Estimates, from a fitted model

For each compound: ML-estimated Debye temperature θ_D [K]; ML-estimated formation energy [eV/at.]
KNi2P2 283 -0.58
PtAs3 319 -0.41
Lu0.95Nd0.05Cu4Tl 262 -0.22
NdB2N2 577 -1.24
Y6Cu3Sn2Se4S12 272 -1.49
La0.8Ho0.2 150 -0.05
Fe0.07Ni0.93 461 -0.04
LaAgCl4 193 -2.06
LaIr3Si2 376 -0.95
Er2Cr3Si4 463 -0.58
Ni0.782Fe0.068V2Se4 268 -0.77
IrOSn 331 -0.90
Zn5.83GaSn0.17O8 436 -1.88
Mn3P7 716 -0.43
P2Ru2Pt 328 -0.57
SrGaP 319 -0.84
Mn27In16.31Ni50Ga6.69 279 -0.26
Cs3GaSb2 114 -0.55
CdSn4 157 -0.02
Mg3Sc1.99Te0.01 387 -0.13
EuCu10As6 242 -0.25
Sn7NiAs16 261 -0.10
KFe(WO4)2 271 -2.12
NdCuP2 333 -0.97